Estimates, from a fitted model

ML-estimated thermal conductivity [W/m·K]
Na2YLuF8 is 3.4
CrHg3Ba2O8 is 1.1
Ba2DyReO6 is 2.9
Cu3SnP7 is 3.3
LiY0.97Er0.03F4 is 5.3
Ca2.958Mn0.003Fe0.099Al1.91In0.03Si3O12 is 6.8
CuAl0.26Ga0.74O2 is 4.9
Sr6LuTi2N3O16 is 1.5
GaCl2.4Br0.6 is 1.3
HgCa4Te5 is 0.9
GdBNi is 14
SeO is 3.7
Zr0.952Ho0.168Ir0.98Sb0.9 is 3.6
AlP0.9Sb0.1 is 20
ScBr3 is 1.7
LiGaFe4S8 is 3.3